Learned estimates of DFT results (not simulated directly)

ML-r2SCAN+rVV10 run on LiNa2ErI6 (C2) finished: static dielectric constant = 8
ML-r2SCAN and HSE06 run on Na4CaU3N8 (R-3m) finished: static dielectric constant = 21
ML-DFT-r2SCAN run on CaSi2O5 (C2/c) finished: static dielectric constant = 10
ML-DFT-r2SCAN run on BaCr2O4 (P63) finished: static dielectric constant = 12